# Values estimated by a neural network for possibly hypothetical materials (not calculations)

Formula & Symmetry & System & Theory & Result \\
\hline
Sc$_3$N$_4$ & Immm & (001)-oriented surface & ML-RPBE & adsorption energy of atomic hydrogen at the GGA-RPBE level -0.37 eV \\
Sr$_6$ZrO$_8$ & Fm$\bar{3}$m & (211)-oriented surface & an ML model of the study of adsorption in HSE06 (starting from r²SCAN's structures) & energy of adsorption of H$_2$O from the Heyd–Scuseria–Ernzerhof (HSE06) functional -1.25 eV \\
Al$_3$Ga$_9$Co$_4$W$_2$ & P4mm & (001)-oriented surface & an ML model of the study of adsorption in HSE06+D4 (starting from r²SCAN's structures) & adsorption energy ΔE_O calculated with HSE06+D4 -0.67 eV \\
Ca$_2$CuN$_2$ & I4/mmm & (110)-oriented surface & ML-RPBE & adsorption energy of atomic hydrogen at the GGA-RPBE level -1.29 eV \\
ZnO & P6$_3$/mmc & (21$\bar{3}$0)-oriented surface & ML-DFT (r2SCAN) & ΔE$_{ads}$(H$_2$O) at the r²SCAN level -0.94 eV \\
CuCd$_2$YO$_4$ & I$\bar{4}$2m & (110)-oriented surface & ML-RPBE & adsorption energy of atomic nitrogen at the GGA-RPBE level 2.14 eV \\
Pr2Co5B4 & C2/m & (001) surface & ML-RPBE & RPBE adsorption energy of OH -1.77 eV \\
Ag$_4$SrSn$_3$Te$_8$ & R$\bar{3}$m & (10$\bar{1}$16)-oriented surface & ML-BEEF-vdW, on RPBE's structures & ΔE$_{ads}$ of H* (DFT, BEEF-vdW) 0.14 eV \\